Estimates, from a fitted model

Columns: ML-estimated atomic volume [Å³]; ML-estimated formation enthalpy [eV per atom]; ML-estimated melting point [K]; ML-estimated hardness [HV]; ML-estimated Debye θ [K]
Sr2LiCBr3N2: 21.7, -1.52, 990, 160, 210
SmC8S5: 18.89, -0.05, 920, 330, 246
Tm2BaO4: 15.23, -3.70, 2400, 759, 376
SF5: 14.58, -1.77, 150, 90, 163
silver sodium manganese fluoride Ag0.1Na1.9MnF6: 13.25, -2.76, 770, 190, 307
monoclinic YbAgP4O12 [#14]: 13.24, -2.54, 1200, 685, 382
strontium gallium germanide SrGa3Ge: 21.6, -0.42, 910, 310, 253
EuYSi4N6.94P0.06: 11.85, -1.50, 2200, 1700, 642
Sm3Rb2Mo2AuO13: 15.52, -2.57, 1600, 500, 303
CoFH4NO4: 9.42, -0.88, 500, 110, 338
barium lanthanum iron oxide BaLa2Fe2O7: 13.59, -2.91, 2000, 655, 418
Lu-Ir compound Lu2Ir17: 15.03, -0.26, 2600, 470, 346
Ag2Ge2C3O6F3 [P-1]: 14.84, -1.31, 580, 260, 213
niobium tantalum oxide Nb0.98Ta0.02O: 12.34, -2.20, 2200, 1100, 547
SmCu0.6Ag0.4TeS: 24.0, -1.32, 1400, 230, 222
monoclinic YNa3P2S8 [#15]: 23.2, -1.17, 1000, 190, 262
Sr3CaO: 35.3, -1.19, 1100, 130, 207
rubidium iron selenide Rb3FeSe3: 34.0, -1.12, 970, 90, 152
Co-Li-Y compound Co2Li2Y: 17.75, -0.04, 850, 180, 258
NbNiSn: 17.20, -0.29, 1500, 562, 322
Mn9Te31: 30.0, -0.29, 950, 140, 180
ErCu2Si2: 15.49, -0.57, 1700, 490, 405
YbTlNi: 20.6, -0.37, 1100, 270, 186
barium zirconium phosphide Ba4ZrP4: 31.9, -1.30, 1700, 330, 229